Estimates, from a fitted model

For each compound: ML-estimated band gap [eV]; ML-estimated volume per atom V₀ [Å³/atom]; ML-estimated formation enthalpy [eV/atom]
Li<sub>0.08</sub>Cu<sub>0.12</sub>Sb<sub>2</sub>Te<sub>2</sub>Se is 0.52 29.9 -0.19
Rb<sub>2</sub>Hg<sub>3</sub>O<sub>4</sub> is 2.57 20.2 -0.89
Cs<sub>2</sub>Sn<sub>3</sub>Sb<sub>2</sub>S<sub>9.5</sub>O<sub>0.5</sub> is 2.26 28.3 -0.71
HfSeS is 1.51 23.6 -1.63
Pb<sub>0.07</sub>S<sub>0.81</sub>Sn<sub>0.93</sub> is 1.08 25.1 -0.45
Co<sub>0.58</sub>Mn<sub>0.42</sub>S is 1.12 16.56 -0.68
TiZn<sub>2</sub>Cl<sub>2</sub>O<sub>3</sub> is 3.53 16.68 -2.19
Fd-3m ZnGa1.99Mo0.01O4 is 4.24 10.33 -2.17
K<sub>0.8</sub>Li<sub>0.2</sub>InTe<sub>2</sub>O<sub>6</sub> is 4.05 15.86 -1.52
Y<sub>3</sub>Co<sub>0.1</sub>Ni<sub>0.9</sub>AlS<sub>7</sub> is 1.67 20.1 -1.84
F-43m BrPdF is 1.89 19.76 -0.96
F-43m In<sub>0.95</sub>Ga<sub>0.05</sub>As<sub>0.45</sub>Sb<sub>0.55</sub> is 0.19 30.9 -0.19
BaSeBi1.9Ga0.1 is 0.37 34.1 -1.01
I-42m Cu3As0.75Sb0.25S4 is 1.15 18.72 -0.25
ZnCu<sub>2</sub>Sn<sub>0.8</sub>Ge<sub>0.2</sub>S<sub>4</sub> is 1.58 19.76 -0.59
CaCoSbP<sub>2</sub>O<sub>7</sub> is 2.99 13.28 -2.34